Calculated results with some random noise added

monoclinic HfO2, complex of calcium at a hafnium site and tantalum on the hafnium site by approximate HSE06 -> (-1/-2) level measured from the valence band maximum 4.87 eV